# ML estimates (not first-principles results)

[ML-DFT-r2SCAN] Y₂Pd₂Sn (space group P4/mbm, tetragonal): imaginary part of the interband dielectric function at 0.5 eV = 49
[ML-DFT-r2SCAN] ordered Ti₁.₅Hf₀.₅GaC (space group P3m1, trigonal): imaginary part of the interband dielectric function at 0.5 eV = 31
[ML-DFT-r2SCAN] Ca6RuSn5 (space group Cmmm): imaginary part of the interband dielectric function at 0.5 eV = 55
[ML-DFT-r2SCAN] Co₃AgN (space group Pm-3m, cubic): imaginary part of the interband dielectric function at 0.5 eV = 30